* monoclinic TiSnO<sub>4</sub> (space group Cm, monoclinic), iron incorporated on the tin sublattice: ML-r²SCAN with HSE06 band edges (remark: further charges may be stable) ε(0/1−) − E<sub>v</sub> 1.25 eV
* orthorhombic Y<sub>2</sub>V<sub>6</sub>WO<sub>9</sub> (space group P2<sub>1</sub>2<sub>1</sub>2<sub>1</sub>, orthorhombic): ML-HSE06 static dielectric constant 16.6
* (11-20)-oriented rhombohedral ordered MgSe<sub>0.8</sub>S<sub>0.2</sub> surface (space group R3m, rhombohedral), from the bulk band edges: ML-r2SCAN ionisation energy 6.44 eV
* YNiO3 (space group Pnma), (010) surface: ML-r2SCAN r²SCAN adsorption energy of Cl -1.00 eV
* tetragonal Cu<sub>2</sub>BeSnS<sub>4</sub> (space group I-42m, tetragonal), antimony incorporated on the tin sublattice: ML-HSE06 (remark: further charges may be stable) ε(1+/0) − E<sub>v</sub> 0.49 eV
* monoclinic bismuth zinc titanate (Bi<sub>2</sub>ZnTiO<sub>6</sub>) (space group P2, monoclinic), (12-3) surface plane: ML-r2SCAN surface energy γ 0.83 J/m²
* RbCa2TmZn3Se7 (space group P21/c), at 300 K: ML-r²SCAN+rVV10 lattice thermal conductivity κ<sub>l</sub> in the absence of isotopic disorder 1.22 W/mK
* trigonal Tl<sub>6</sub>Te<sub>4</sub>Pd<sub>7</sub>Au<sub>2</sub> (space group P3m1, trigonal): ML-r2SCAN direction-averaged coefficient of linear thermal expansion (CLTE) at 300 K 17.9 10⁻⁶/K
* orthorhombic Ta<sub>4</sub>CoC<sub>2</sub> (space group Cmcm, orthorhombic): ML-r2SCAN unscreened plasma frequency 2.94 eV
* (301)-oriented tetragonal Zr<sub>4</sub>V<sub>5</sub> surface (space group I4/mmm, tetragonal): ML-r2SCAN surface energy γ 1.81 J/m²
* tetragonal TmCoC (space group P4<sub>2</sub>/mmc, tetragonal): ML-r2SCAN direction-averaged coefficient of linear thermal expansion (CLTE) at 300 K 5.4 10⁻⁶/K
* trigonal Sn<sub>2</sub>MoO<sub>6</sub> (space group P321, trigonal): ML-r²SCAN+U bulk modulus K 208 GPa
* Si3Ir (space group Pm-3m): ML-r2SCAN bulk modulus K 170 GPa
* P2<sub>1</sub>/c MoO<sub>2</sub>(010)/Fd-3m C(100) stack, coincidence cell 4: ML-r²SCAN+rVV10 with HSE06 band edges (remark: this method failed a lab check) Schottky barrier height for electrons 4.14 eV
* β-Ga<sub>2</sub>O<sub>3</sub>(100) covered by LaPt<sub>2</sub>: ML-r2SCAN interface energy per unit area -1.48 J/m²
* hexagonal YLaO<sub>3</sub> (space group P6<sub>3</sub>cm, hexagonal): ML-DD-r²SCANH with spin-orbit coupling predicted VBM–CBM gap 5.77 eV
* F-43m AlSb(110)/Pnnm InS(101) heterostructure: ML-r²SCAN+rVV10 with HSE06 band edges valence band offset E<sub>v</sub>(AlSb) − E<sub>v</sub>(InS) 0.88 eV
* orthorhombic ordered GaSb<sub>0.2</sub>P<sub>0.8</sub> (space group Pna2<sub>1</sub>, orthorhombic): ML-r²SCAN+rVV10 heat of formation -0.40 eV atom⁻¹
* InGaP<sub>2</sub>(110) covered by NbAl<sub>3</sub>: ML-r2SCAN interface energy per unit area 1.14 J/m²
* tetragonal barium aluminum silicate (BaAl<sub>2</sub>Si<sub>2</sub>O<sub>8</sub>) (space group P4<sub>2</sub>22, tetragonal): ML-r2SCAN (remark: without LO-TO splitting) maximum zone-center phonon frequency (no LO-TO splitting) 1136 cm^-1
* c-BN(110) covered by FeB<sub>4</sub>: ML-r²SCAN with HSE06 band edges (remark: this method failed a lab check) Schottky barrier height for electrons 2.84 eV
* (100)-oriented cubic Bi<sub>3</sub>GeO surface (space group Pm-3m, cubic): ML-r²SCAN+rVV10 surface energy γ 0.32 J/m²
* amorphous Sn–Mg–Sb–Se (10 at.% Sn, 6 at.% Mg, 23 at.% Sb and 61 at.% Se): ML-r2SCAN (remark: a learned potential made the glass) low-frequency dielectric constant 26.3
* (-213)-oriented triclinic Ag<sub>4</sub>Mo<sub>5</sub>O<sub>17</sub> surface (space group P-1, triclinic), from the bulk band edges: ML-HSE06 ionisation energy 7.31 eV